* orthorhombic BaPdS2 (space group Cmcm): ML-r2SCAN and r2SCAN+rVV10 static dielectric constant 17
* rock-salt NaI(100) grown on monoclinic In6S7(100), lattice match 2: ML-r2SCAN+rVV10 (remark: this method failed a lab check) work of separation 0.3 J/m²
* orthorhombic ScMn (space group Cmcm): ML-DFT (r2SCAN) resistivity at 300 K 72 μΩ cm
* KSbF6 (space group Ia-3), Sb on K's site: ML-hybrid DFT (HSE06) (remark: further charges may be stable) transition level above valence band (0/-1) 6.3 eV
* tetragonal Ba2PdIn (space group P4/mmm): ML-DFT (r2SCAN) plasma frequency 3.9 eV
* junction between SrTi0.5Zr0.5O3 and CaSnO3, coherently strained to (001)-oriented CaSnO3: an ML model of a dielectric-dependent hybrid + SOC (remark: this method failed a lab check) hole barrier from the first layer into the second 0.6 eV
* rhombohedral In3Sn2Sb2Pd2 (space group R3m): ML-DFT (r2SCAN) shear modulus 17 GPa
* silicon calcium yttrium oxynitride glass (Ca/(Si+Ca+Y) = 0.26, Y/(Si+Ca+Y) = 0.2, N/(N+O) = 0.47): ML-r2SCAN+rVV10 (remark: a learned potential made the glass) formation energy -2.4 eV/atom